Crystal, Space group, Case, Method, Remark, Result
Be2 Mg1 Te3, Cc, "Sn substitutional on Mg, defect formation energy minimized over growth conditions", ML-r2SCAN with HSE06 band edges, further charges may be stable, defect formation energy with EF halfway between the VBM and CBM 1.40 eV
columbite-type MgNb2O6, -, "Au substitutional on Mg, defect formation energy minimized over growth conditions", ML-r2SCAN with HSE06 band edges, further charges may be stable, defect formation energy with EF halfway between the VBM and CBM 1.55 eV
As4 Cd1 Sn2 Zn1, I-4, Rh substitutional on Sn, "an ML model of the study of a defect (r2SCAN, against HSE06's band edges)", further charges may be stable, defect formation enthalpy at mid-gap EF under the growth conditions most favourable to the defect 2.19 eV
Cd1 In1 Sb1 Te1, R3m, "Pm substitutional on Sb, defect formation energy minimized over growth conditions", ML-r2SCAN+rVV10 with HSE06 band edges, further charges may be stable, defect formation energy with EF halfway between the VBM and CBM 2.49 eV